Estimates from a network trained on simulations for real and hypothetical materials (not first-principles results).

With ML-r2SCAN, we obtain for InF3 (Pm-3m) an ε(0) of 5.5.

With ML-r²SCAN+U and HSE06, we obtain for CrCuOF<sub>3</sub> (Pmna, #53) an ε(0) of 7.

With ML-r²SCAN and r²SCAN+rVV10, we obtain for Cs<sub>2</sub>MgXeI<sub>4</sub>Br<sub>2</sub> (P2<sub>1</sub>/m, #11) an ε(0) of 8.

With ML-r²SCAN and HSE06, we obtain for Sc<sub>4</sub>Zn<sub>2</sub>Fe<sub>2</sub>Ge<sub>2</sub>O<sub>15</sub> (Fd-3m, #227) an ε(0) of 20.

Calculations on CaMnTi(PO4)3 (Cc) with ML-r²SCAN+U and HSE06 yield an ε(0) of 11.

With ML-r2SCAN, we obtain for Ba<sub>5</sub>Tm<sub>8</sub>Zn<sub>4</sub>O<sub>21</sub> (I4/m, #87) an ε(0) of 19.

Calculations on LiMgPS4 (I-4) with ML-r2SCAN yield an ε(0) of 6.3.

Calculations on SbAuS<sub>2</sub> (R-3m, #166) with ML-r²SCAN and r²SCAN+rVV10 yield an ε(0) of 36.

With ML-r²SCAN+rVV10, we obtain for Cs2Be3S4 (Ibam) an ε(0) of 7.

With ML-r²SCAN+U and HSE06, we obtain for MnGeO<sub>2</sub>(BO<sub>3</sub>) (P-1, #2) an ε(0) of 9.

With ML-r²SCANh, we obtain for lithium chromate (Li<sub>2</sub>CrO<sub>4</sub>) (R-3, #148) an ε(0) of 5.4.

With ML-r²SCAN and r²SCAN+rVV10, we obtain for Ba<sub>2</sub>AcPaAs<sub>4</sub> (P2/m, #10) an ε(0) of 33.

With ML-r²SCAN and r²SCAN+rVV10, we obtain for RbDySe<sub>2</sub> (R-3m, #166) an ε(0) of 11.

With ML-r²SCAN+U and HSE06, we obtain for SrLaCoRuO<sub>6</sub> (Pc, #7) an ε(0) of 22.

With ML-r2SCAN, we obtain for LiRh(CO3)2 (R-3) an ε(0) of 8.

With ML-r2SCAN, we obtain for lithium niobite (LiNbO<sub>2</sub>) (R3m, #160) an ε(0) of 15.

Calculations on ZnFeON (P-1, #2) with ML-r2SCAN yield an ε(0) of 13.

Calculations on Cs<sub>2</sub>K<sub>3</sub>H<sub>15</sub>S<sub>5</sub> (Pmc2<sub>1</sub>, #26) with ML-r²SCAN and r²SCAN+rVV10 yield an ε(0) of 5.9.

Calculations on Th<sub>4</sub>IrRu<sub>3</sub>O<sub>16</sub> (I4<sub>1</sub>/a, #88) with ML-r2SCAN yield an ε(0) of 26.

Calculations on CrAg<sub>4</sub>Sb<sub>3</sub>Te<sub>2</sub>S<sub>6</sub> (R3m, #160) with ML-r²SCAN and PBEsol+U yield an ε(0) of 35.

With ML-r2SCAN, we obtain for BaIr(O<sub>2</sub>)<sub>2</sub> (P-1, #2) an ε(0) of 14.

With ML-r²SCANh, we obtain for Ag<sub>2</sub>BeSiSe<sub>4</sub> (I-4, #82) an ε(0) of 9.

With ML-r²SCAN and HSE06, we obtain for Mn<sub>4</sub>V<sub>6</sub>ON<sub>12</sub> (I-43m, #217) an ε(0) of 16.

With ML-r2SCAN, we obtain for barium aluminate (BaAl<sub>2</sub>O<sub>4</sub>) (Cmce, #64) an ε(0) of 10.

Calculations on Sr<sub>2</sub>Cu<sub>2</sub>NiF<sub>12</sub> (P-1, #2) with ML-r²SCAN+U and HSE06 yield an ε(0) of 9.

With ML-HSE06, we obtain for Ca2Hf7O16 (R-3) an ε(0) of 18.

With ML-r²SCAN+U and HSE06, we obtain for Cs<sub>2</sub>NaMnF<sub>6</sub> (C2/m, #12) an ε(0) of 6.5.

Calculations on SrV3O7 (Pnma) with ML-r²SCAN+U and HSE06 yield an ε(0) of 8.

Calculations on lithium yttrium tungstate (LiYW<sub>2</sub>O<sub>8</sub>) (C2/m, #12) with ML-r²SCANh yield an ε(0) of 15.

With ML-r2SCAN, we obtain for Mg<sub>2</sub>BeS<sub>3</sub> (P-1, #2) an ε(0) of 9.

Calculations on K<sub>4</sub>Ce<sub>3</sub>O<sub>7</sub>(O<sub>2</sub>) (Cm, #8) with ML-r2SCAN yield an ε(0) of 16.

Calculations on Y<sub>14</sub>V<sub>8</sub>Zn<sub>7</sub>Ni<sub>2</sub>O<sub>46</sub> (C2/m, #12) with ML-r²SCAN+U and HSE06 yield an ε(0) of 26.